Surrogate-model predictions

Q: What does ML-HSE06 give for Si in place of one Zr atom paired with a Co interstitial in HfZrO4 (Pc) (an ordered alloy) (remark: shallow levels aren't counted)?
A: The energy of the +1/0 transition above the valence band top is 4.14 eV.

Task: estimate the ML-estimated HSE06 result for Pt_int with charge +2 in orthorhombic YF3.
Answer: migration enthalpy 2.08 eV

Task: estimate the ML-HSE06 result for a nearest-neighbor pair of indium replacing a zirconium atom and carbon replacing an oxygen atom in monoclinic ZrO2 (P21/c).
Answer: binding energy of the complex formed via C_O(+4) + In_Zr(-1) → C_O–In_Zr(+3) 1.57 eV

Task: estimate the ML-estimated HSE06 result for Zr atom at an interstitial site carrying total charge +4 in GaN (wurtzite).
Answer: activation energy for migration 1.75 eV

Task: estimate the surrogate r2SCAN result for the Y_Zn-V_Zn pair [-1] in ZnS (zinc-blende).
Answer: migration barrier 1.58 eV

Task: estimate the ML-predicted r2SCAN result for Mn(i)^+4 in HfO2 (Pca21) (polar orthorhombic).
Answer: migration enthalpy 2.93 eV

Task: estimate the estimated HSE06 result for the Zr-on-C substitution and the N_i defect side by side in 4H-SiC.
Answer: binding energy (positive if they attract) (between neutral defects) 0.9 eV

Q: What does estimated HSE06 give for an interstitial Li atom next to the Bi-on-Si substitution in silicon?
A: The binding energy (positive if they attract) (Fermi level at mid-gap) is -0.36 eV.

Task: estimate the ML-predicted HSE06 result for an extra Na atom between lattice sites with a single I atom replacing O as its nearest neighbour in α-Al2O3 (R-3c).
Answer: reaction energy gain for I_O(+2) + Na_i(+1) → I_O–Na_i(+3) -0.39 eV

Q: What does estimated HSE06 give for Be on C's site next to F on C's site in C (Fd-3m)?
A: The defect-pair binding energy for Be_C(-2) + F_C(0) → Be_C–F_C(-2) is 3.62 eV.

Task: estimate the estimated r2SCAN result for migration of interstitial gallium in SiO2 (P3221) (α-quartz, charge +1).
Answer: kinetic barrier to long-range diffusion 0.32 eV

Q: What does estimated HSE06 give for a complex of a Ga_B substitution and O at a N site in h-BN (remark: shallow levels aren't counted)?
A: The ε(0/-1) above the valence band maximum is 3.82 eV.

Task: estimate the surrogate HSE06 result for a complex of P replacing a Sr atom and interstitial Sr in tetragonal SrTiO3 (I4/mcm) (remark: shallow levels aren't counted).
Answer: E(+1/-1) − E_VBM 3.27 eV

Q: What does ML-estimated HSE06 give for K on Ca's site next to interstitial H in fluorite CaF2 (remark: shallow levels aren't counted)?
A: The ε(+2/+1) referenced to the valence band edge is 0.55 eV.

Task: estimate the estimated HSE06 result for C substituting for O paired with a S atom occupying an O site in hexagonal La2O3 (remark: shallow levels aren't counted).
Answer: +4/+2 level, VBM-referenced 2.76 eV

Q: What does estimated HSE06 give for the Be-on-In substitution and the C_O substitutional defect on neighbouring sites in bixbyite In2O3?
A: The complex binding energy for total charge +5 is 4.24 eV.